Formula & Functional & Remark & Electron barrier [eV] \\
\hline
tetragonal YSi₂ (101)/AlInP₂ (100) [zincblende (110)] contact & ML-r2SCAN+rVV10 with HSE06 band edges & this method failed a lab check & 1.07 \\
Mg (0001)/InF₃ (0001) contact, fit 2 & ML-r2SCAN+rVV10 with HSE06 band edges & this method failed a lab check & -0.10 \\
Zr₅Si₃ (101̄0)/BeS (110) contact, fit 2 & ML-r2SCAN+rVV10 with HSE06 band edges & this method failed a lab check & 1.17 \\
TaN (101̄0) (P6̄2m)/CaIn₂P₂ (0001) contact & ML-r2SCAN+rVV10 with HSE06 band edges & this method failed a lab check & 1.00 \\